## AlTbB$_{4}$(10$\bar{1}$2) surface (space group P6/mmm, hexagonal)
ML-DFT (r2SCAN) results
surface energy: 1.89 J/m²

## Ru2Al3 (space group P-3m1), (01-11) surface
ML-DFT (r2SCAN) results
surface energy: 1.84 J/m²

## VIr$_{2}$Te$_{2}$(111) surface (space group Pnma, orthorhombic)
ML-DFT (r2SCAN) results
surface energy: 0.43 J/m²

## Ba2Mg4Ni3Pd3 (space group P6/mmm), (10-11) surface
ML-DFT (r2SCAN) results
surface energy: 0.90 J/m²

## RuRh (space group P-3m1), (01-13) surface
ML-DFT (r2SCAN) results
surface energy: 2.59 J/m²

## Fe$_{2}$NaSe$_{3}$(130) surface (space group Cmcm, orthorhombic)
ML-r²SCAN+rVV10 results
surface energy: 0.35 J/m²

## Hf$_{3}$YN$_{4}$(130) surface (space group Cmmm, orthorhombic)
ML-DFT (r2SCAN) results
surface energy: 1.53 J/m²

## MgTaB(112) surface (space group I$\bar{4}$m2, tetragonal)
ML-DFT (r2SCAN) results
surface energy: 1.96 J/m²